Crystal & Space group & Case & Method & Remark & Result \\
\hline
cubic zirconium oxysulfide & - & carbon on the oxygen site, in the growth that favours it most & ML-r2SCAN with HSE06 band edges & further charges may be stable & E$_{form}$ (E$_F$ at midgap) 3.5 eV \\
Y$_3$AlGa$_2$O$_9$ & P1 & (111)-oriented surface & ML-DFT-r2SCAN & - & surface energy per unit area 1.4 J m⁻² \\